# Approximate values from a learned model for possibly hypothetical materials (not simulated directly)

With ML-r2SCAN+rVV10, we obtain for the Te_Se–Se_Te double antisite in V$_{5}$Sb$_{24}$Te$_{27}$Se$_{15}$ (space group P$\bar{4}$2m, No. 111) (charge: 0) an energy to exchange two nearby atoms of -0.02 eV.
Calculations on Hf and As on each other's sites in CaHf2MgAs4 (space group P-3m1) (charge: 0) with ML-r2SCAN yield an energy to exchange two nearby atoms of 5.49 eV.
Calculations on the Ca_Ru–Ru_Ca double antisite in Ca$_{2}$RuN$_{4}$ (space group P2$_{1}$/c, No. 14) (charge: 0) with ML-r2SCAN yield an energy to exchange two nearby atoms of 4.11 eV.
Calculations on the Sr_Zn–Zn_Sr double antisite in SrZnAsF (space group P4/nmm, No. 129) (charge: 0) with ML-r2SCAN yield an energy to exchange two nearby atoms of 5.39 eV.
With ML-r2SCAN, we obtain for Cr and Ti on each other's sites in TiCr2AlP2 (space group P63/mmc) (charge: 0) an energy to exchange two nearby atoms of 1.00 eV.
Calculations on the Fe_Si–Si_Fe double antisite in iron disilicide (space group I4/mcm, No. 140) (charge: 0) with ML-r2SCAN yield an energy to exchange two nearby atoms of 3.63 eV.
With ML-r2SCAN, we obtain for the Zn_Pt–Pt_Zn double antisite in PtZn$_{3}$ (space group I4/mmm, No. 139) (charge: 0) an energy to exchange two nearby atoms of 0.80 eV.
With ML-r2SCAN+rVV10, we obtain for the As_Bi–Bi_As double antisite in bismuth arsenide (space group Amm2, No. 38) (charge: 0) an energy to exchange two nearby atoms of 0.37 eV.